Machine-learning estimates:

formula	symmetry	case	theory	result
monoclinic ordered Ba$_{0.25}$Ca$_{0.75}$Se	P2$_{1}$/m, monoclinic	at 300 K	ML-r²SCAN+rVV10	κ$_{L}$ (isotopically pure) 4.3 W/(m K)
monoclinic Cs$_{2}$CdGaSe$_{4}$	C2/c, monoclinic	temperature: 300	ML-r²SCAN+rVV10	isotope-pure κ$_{ph}$ at room temperature, averaged over directions (BTE, r2SCAN) 0.36 W/(m K)
tetragonal CsPb$_{2}$F$_{5}$	I4/mmm, tetragonal	at 300 K	ML-r²SCAN+rVV10	κ$_{L}$ (isotopically pure) 1.15 W/(m K)
hexagonal Ba$_{4}$FeSbO$_{8}$	P6$_{3}$cm, hexagonal	at 300 K	ML-r²SCAN+U	κ$_{L}$ (isotopically pure) 1.86 W/(m K)
HgMgTe2	I-42d	-	ML-r2SCAN	isotope-pure κ$_{ph}$ at room temperature, averaged over directions (BTE, r2SCAN) 0.85 W/(m K)
InGa2BO6	Pmc21	temperature: 300	ML-r2SCAN	isotope-pure κ$_{ph}$ at room temperature, averaged over directions (BTE, r2SCAN) 4.8 W/(m K)
monoclinic FeBSe$_{3}$	C2/m, monoclinic	temperature: 300	ML-r²SCAN+rVV10	isotope-pure κ$_{ph}$ at room temperature, averaged over directions (BTE, r2SCAN) 11.5 W/(m K)
MgZr2O5	C2/c	temperature: 300	ML-r2SCAN	isotope-pure κ$_{ph}$ at room temperature, averaged over directions (BTE, r2SCAN) 6.1 W/(m K)
rhombohedral CaGa$_{6}$O$_{12}$	R3, rhombohedral	temperature: 300	ML-r2SCAN	isotope-pure κ$_{ph}$ at room temperature, averaged over directions (BTE, r2SCAN) 2.78 W/(m K)
Hg3SrMg2W2O12	R3m	-	ML-r2SCAN	isotope-pure κ$_{ph}$ at room temperature, averaged over directions (BTE, r2SCAN) 1.76 W/(m K)
orthorhombic Zn$_{2}$SnCN$_{4}$	Pmn2$_{1}$, orthorhombic	-	ML-r2SCAN	isotope-pure κ$_{ph}$ at room temperature, averaged over directions (BTE, r2SCAN) 17.4 W/(m K)
orthorhombic SrSnAs$_{2}$	Fdd2, orthorhombic	-	ML-r2SCAN	isotope-pure κ$_{ph}$ at room temperature, averaged over directions (BTE, r2SCAN) 0.72 W/(m K)
ZnMnTi(PO4)3	Cc	absolute temperature 300 K	ML-r²SCAN+U	κ$_{L}$ (isotopically pure) 1.44 W/(m K)
cubic LiEu$_{2}$(ON$_{2}$)I$_{3}$	Fd-3m, cubic	at 300 K	ML-r2SCAN	κ$_{L}$ (isotopically pure) 0.89 W/(m K)
triclinic Ba$_{6}$Sc$_{3}$Al$_{3}$Cd$_{4}$Te$_{15}$S$_{7}$	P-1, triclinic	at 300 K	ML-r2SCAN	κ$_{L}$ (isotopically pure) 0.62 W/(m K)
tetragonal Sr$_{4}$Zr$_{3}$O$_{10}$	I4/mmm, tetragonal	-	ML-r2SCAN	isotope-pure κ$_{ph}$ at room temperature, averaged over directions (BTE, r2SCAN) 2.10 W/(m K)